Surrogate-model predictions

formula; method; remark; result
Ni(110) on top of W₂C(101); surrogate r2SCAN+rVV10; -; work per unit area to separate the interface into two free surfaces 4.96 J/m²
SnSe(100) [Pnma] on top of RuAl₂(001); surrogate r2SCAN+rVV10; -; work per unit area to separate the interface into two free surfaces 1.15 J/m²
LaPd₃(110) on top of AgAlO₂(101̄0); surrogate r2SCAN+rVV10; this method failed a lab check: work of separation; work per unit area to separate the interface into two free surfaces 1.53 J/m²
K₂Se(110) on top of wurtzite CuI(112̄0); surrogate r2SCAN+rVV10; -; work per unit area to separate the interface into two free surfaces 0.4 J/m²
YCrO₃(100) on top of Cu₃VS₄(110); surrogate r2SCAN+rVV10; -; work per unit area to separate the interface into two free surfaces 1.16 J/m²
interface between Nb(110) and TiB(210) (FeB structure); surrogate r2SCAN+rVV10; this method has passed no lab check, and failed one on pairs that react; reversible work per unit area to separate the interface into two free surfaces 4.37 J/m²
Ni₃Sn₄(201̄) on top of YbSi₂(112̄0); surrogate r2SCAN+rVV10; -; work per unit area to separate the interface into two free surfaces 1.92 J/m²
Mo₂N(100) on top of MnAl(201); surrogate r2SCAN+rVV10; -; work per unit area to separate the interface into two free surfaces 3.09 J/m²
Nb₃Te(111) on top of BaSe₃(100); surrogate r2SCAN+rVV10; this method failed a lab check: work of separation; work per unit area to separate the interface into two free surfaces 3.32 J/m²
P6/mmm TaB2(0001) on Cmcm TaB(010); surrogate r2SCAN+rVV10; -; work per unit area to separate the interface into two free surfaces 6.25 J/m²
ZrSiO₄(100) on top of CdAs₂O₆(101̄1); surrogate r2SCAN+rVV10; -; work per unit area to separate the interface into two free surfaces 0.82 J/m²
NbSe₂(0001) on top of BaAgP(0001); surrogate r2SCAN+rVV10; this method failed a lab check: work of separation; work per unit area to separate the interface into two free surfaces 0.92 J/m²
TaSe₃(001) on top of TaTe₄(100); surrogate r2SCAN+rVV10; -; work per unit area to separate the interface into two free surfaces 0.32 J/m²
HfTe₅(021) on top of LaSn₃(110); surrogate r2SCAN+rVV10; -; work per unit area to separate the interface into two free surfaces 1.04 J/m²
YGa₂(101̄1) on top of PdGe(101); surrogate r2SCAN+rVV10; -; work per unit area to separate the interface into two free surfaces 2.23 J/m²
Pb(111) on top of V₃Sn(111); surrogate r2SCAN+rVV10; -; work per unit area to separate the interface into two free surfaces 2.28 J/m²
Pm-3n W(111) on R-3m KYS2(0001); surrogate r2SCAN+rVV10; this method failed a lab check: work of separation; work per unit area to separate the interface into two free surfaces 0.38 J/m²
Zr(0001) on top of YGe₃(001); surrogate r2SCAN+rVV10; -; work per unit area to separate the interface into two free surfaces 3.11 J/m²
interface between CuZn(110) and MoO₃(100) (molybdite structure); surrogate r2SCAN+rVV10; this method failed a lab check: a work of adhesion's change between two substrates; reversible work per unit area to separate the interface into two free surfaces 0.83 J/m²
IrSi(010) on top of CsF(110); surrogate r2SCAN+rVV10; this method failed a lab check: work of separation; work per unit area to separate the interface into two free surfaces 1 J/m²
Ca(111) on LiTaO3(11−20) (lithium niobate structure); surrogate r2SCAN+rVV10; this method failed a lab check: a work of adhesion's change between two substrates; reversible work per unit area to separate the interface into two free surfaces 1.84 J/m²
Bi₂Ir₂O₇(110) on top of Y₂Ti₂O₇(110); surrogate r2SCAN+rVV10; this method failed a lab check: work of separation; work per unit area to separate the interface into two free surfaces 2.29 J/m²
P4/mmm FePt(001) on P63/mmc SrAgP(10-10); surrogate r2SCAN+rVV10; this method failed a lab check: work of separation; work per unit area to separate the interface into two free surfaces 2.3 J/m²
Cr₅B₃(001) on top of CaMg₂As₂(0001); surrogate r2SCAN+rVV10; this method failed a lab check: work of separation; work per unit area to separate the interface into two free surfaces 2.13 J/m²